Predictions of a model fitted to DFT for known or invented materials (not calculations)

With ML-r²SCAN+rVV10, we obtain for the Na(110)/FeB-structured TiSi(001) interface (remark: this method failed a lab check) a work of separation of 1.0 J/m². With ML-r²SCAN+rVV10, we obtain for the (110) surface of C24H20SmNa in I-42m (from the bulk band edges) (remark: 4f levels left out) an ionization energy of 5.2 eV. With ML-r²SCAN with HSE06 band edges, we obtain for Zr2Pd in contact with 4H-SiC(0001) (remark: this method failed a lab check) an electron barrier of 1.1 eV. With ML-r²SCAN+U, we obtain for ZnFe(CO3)2 in P-1, triclinic a shear modulus of 51 GPa. With an ML model of a dielectric-dependent hybrid + spin-orbit coupling, we obtain for Ba0.5Pb0.5Zr0.5Sn0.5O3/LaScO3, pseudomorphic on Ba0.5Pb0.5SnO3(001) (remark: this method failed a lab check) an electron barrier from the first layer into the second of 1.4 eV. With an ML model of a learned potential, we obtain for melt-quenched amorphous SiO2-Al2O3-La2O3 (molar ratio 71.8:25.6:2.6) a density of 2.6 g/cm³. With ML-HSE06 + spin-orbit coupling, we obtain for Al0.25Ga0.75As0.75Sb0.25/In0.3125Al0.6875As on In0.375Al0.625As(001) (remark: this method failed a lab check) a hole barrier from the first layer into the second of 0.5 eV. Calculations on Ca5Te3O14 in Cmce with ML-r²SCAN+U and HSE06 yield a static permittivity of 17. Calculations on amorphous Ga14Ge9Si9Se36Te32 with ML-r²SCAN+D3 (remark: a learned potential made the glass) yield a formation energy of -0.2 eV/atom. With ML-r²SCAN+rVV10 with HSE06 band edges, we obtain for P63/mmc WSe2(0001) on 4H SiC(10-10) a valence offset (film less substrate) of 0.9 eV. Calculations on In0.125Al0.125Ga0.75P/InxAl1−xAs (x = 0.3125), pseudomorphic on GaAs(001) with ML-HSE06 + spin-orbit coupling (remark: this method failed a lab check) yield a hole barrier from the first layer into the second of -0.2 eV. Calculations on amorphous Na75Zn22Al3 oxide with ML-r²SCAN with HSE06's shift (remark: a learned potential made the glass; this method failed a lab check) yield an estimated Tauc gap of 2.8 eV. With ML-r²SCAN, we obtain for crystalline W3VN4 on amorphous HfO2 (remark: a learned potential made the glass) a unrelaxed work of separation of 2.1 J/m². With ML-r²SCAN, we obtain for Ca2BiTaO6 in Cmc2_1, orthorhombic a shear modulus of 30 GPa. With ML-r²SCAN, we obtain for LaAl4As5 in P3m1, trigonal a bulk modulus of 69 GPa. Calculations on Gd and Nb on each other's sites in GdNb7O19 in P-6c2, hexagonal (charge: 0) with ML-r²SCAN yield an energy to exchange two nearby atoms of 2.0 eV. Calculations on melt-quenched amorphous Se68As20Ge12 with ML-r²SCAN+rVV10 (remark: a learned potential made the glass) yield a formation energy of -0.1 eV/atom. Calculations on MnVF4 in P2_1/c, monoclinic with ML-r²SCAN+U yield a shear modulus of 31 GPa. Calculations on NaSbO3/BaxPb1−xTiO3 (x = 0.5), pseudomorphic on KNbO3(001) with an ML model of a dielectric-dependent hybrid + spin-orbit coupling (remark: this method failed a lab check) yield a hole barrier from the first layer into the second of -1.4 eV. Calculations on KxAg1−xNbO3 (x = 0.5)/KTaxNb1−xO3 (x = 0.75), pseudomorphic on SrTiO3(001) with an ML model of a dielectric-dependent hybrid + spin-orbit coupling (remark: this method failed a lab check) yield a hole barrier from the first layer into the second of 0.7 eV. With ML-r²SCAN, we obtain for the (101) surface of MgAuP in Pnma a work function of 3.8 eV. Calculations on R-3m PdCoO2(01-15) on R3m MoS2(0001) with ML-r²SCAN+rVV10 with HSE06 band edges (remark: this method failed a lab check) yield an electron barrier of 0.5 eV. With ML-r²SCAN, we obtain for largely disordered Ti3Nb on amorphous ZrO2 (remark: a learned potential made the glass; this method failed a lab check) an effective work function of 3.6 eV. Calculations on GeTe3O8 in Ia-3 with ML-HSE06 yield an estimated band gap of 4.9 eV. Calculations on Se on Cs's site in Cs2Se in Fm-3m with ML-HSE06 (remark: further charges may be stable) yield a transition level above valence band (0/-1) of 1.3 eV. With ML-HSE06 + spin-orbit coupling, we obtain for In0.125Al0.875As/In0.3125Al0.6875P on GaAs(001) (remark: this method failed a lab check) an electron barrier from the first layer into the second of -0.2 eV. With ML-r²SCAN, we obtain for SrPt4P6 in C2/m, monoclinic an estimated band gap of 0.4 eV. With ML-r²SCAN, we obtain for a neutral Rb vacancy in KRbBa5Nb12O37 in C2, monoclinic (Rb-rich) a defect formation energy of 5.0 eV. Calculations on Ca19In8N7 in Fm-3m, cubic with ML-r²SCAN yield an estimated band gap of 0.0 eV. With ML-r²SCAN, we obtain for Sc2Te2S in C2/m an electronic permittivity of 10. With ML-HSE06 + spin-orbit coupling, we obtain for AlAs/AlxGa1−xP (x = 0.3125), pseudomorphic on GaP(001) (remark: this method failed a lab check) an electron barrier from the first layer into the second of 0.3 eV. With ML-HSE06, we obtain for a (0001)-oriented CuSbMoF9 surface in R-3, rhombohedral (from the bulk band edges) an ionization energy of 6.9 eV.